Values estimated by a neural network (not first-principles results):

Crystal; Space group; System; Method; Result
ordered In0.2Al0.8Sb; Imm2, no. 44; temperature: 300; ML-r2SCAN; mean lattice thermal conductivity with one isotope of each element at 300 K by the Boltzmann equation in r2SCAN 20.3 W/(m K)
YIn3S6; P21/m; at 300 K; ML-r2SCAN+rVV10; isotopically pure lattice thermal conductivity 1.55 W/(m K)
Fe(SeO3)F; P21/c; at 300 K; ML-r2SCAN+U; isotopically pure lattice thermal conductivity 4.8 W/(m K)
MgBe2Sb2; P-3m1; at 300 K; ML-r2SCAN+rVV10; isotopically pure lattice thermal conductivity 7.5 W/(m K)
CdK4Ge2Si20; P42/mmc, no. 131; temperature: 300; ML-r2SCAN; mean lattice thermal conductivity with one isotope of each element at 300 K by the Boltzmann equation in r2SCAN 5.7 W/(m K)
Al2Te3; Cc, no. 9; -; ML-r2SCAN; mean lattice thermal conductivity with one isotope of each element at 300 K by the Boltzmann equation in r2SCAN 3.8 W/(m K)
TiRhCl7; Pnnn, no. 48; temperature: 300 K; ML-r2SCAN+U+rVV10; isotopically pure lattice thermal conductivity 1.05 W/(m K)
Sr3Ba3As4P2; P-62m, no. 189; temperature: 300 K; ML-r2SCAN+rVV10; isotopically pure lattice thermal conductivity 2.58 W/(m K)
Sr3HfGa6O14; P21212; -; ML-r2SCAN; mean lattice thermal conductivity with one isotope of each element at 300 K by the Boltzmann equation in r2SCAN 1.45 W/(m K)
CuAcSe2; P21/c, no. 14; temperature: 300 K; ML-r2SCAN+rVV10; isotopically pure lattice thermal conductivity 1.05 W/(m K)
AlZnSiSb3; Cm, no. 8; temperature: 300 K; ML-r2SCAN+rVV10; isotopically pure lattice thermal conductivity 22.3 W/(m K)
AlCs3Sb2; C2/m, no. 12; temperature: 300; ML-r2SCAN; mean lattice thermal conductivity with one isotope of each element at 300 K by the Boltzmann equation in r2SCAN 0.319 W/(m K)
Ba4Zn3GeF16; P1; at 300 K; ML-r2SCAN; isotopically pure lattice thermal conductivity 0.81 W/(m K)
Ga5P3Se3; Cc, no. 9; -; ML-r2SCAN; mean lattice thermal conductivity with one isotope of each element at 300 K by the Boltzmann equation in r2SCAN 12.9 W/(m K)
Bi3La2Sr6Sb3; C2, no. 5; temperature: 300 K; ML-r2SCAN+rVV10; isotopically pure lattice thermal conductivity 1.12 W/(m K)
InZnAgTe3; Amm2, no. 38; temperature: 300 K; ML-r2SCAN; isotopically pure lattice thermal conductivity 2.42 W/(m K)
ZnMnF6; R-3, no. 148; temperature: 300 K; ML-r2SCAN+U; isotopically pure lattice thermal conductivity 5.9 W/(m K)
Sn4Ti3Ge9O32; P-43m, no. 215; -; ML-r2SCAN; mean lattice thermal conductivity with one isotope of each element at 300 K by the Boltzmann equation in r2SCAN 8.8 W/(m K)
ScNaS2; I4/mcm, no. 140; temperature: 300 K; ML-r2SCAN+rVV10; isotopically pure lattice thermal conductivity 2.79 W/(m K)
Mg2CdSe3; Cc; -; ML-r2SCAN+rVV10; mean lattice thermal conductivity with one isotope of each element at 300 K by the Boltzmann equation in r2SCAN 5.6 W/(m K)
mullite-type Ga4Bi2O9; -; temperature: 300 K; ML-r2SCAN+U; isotopically pure lattice thermal conductivity 3.9 W/(m K)
ordered K2.5Li2.5Al0.5Ga0.5F8; Cmmm, no. 65; temperature: 300 K; ML-r2SCAN+U; isotopically pure lattice thermal conductivity 1.51 W/(m K)
KAlSiO4; P63; at 300 K; ML-r2SCAN; isotopically pure lattice thermal conductivity 1.56 W/(m K)
SnBaSiS4; P21/m, no. 11; temperature: 300 K; ML-r2SCAN+rVV10; isotopically pure lattice thermal conductivity 0.91 W/(m K)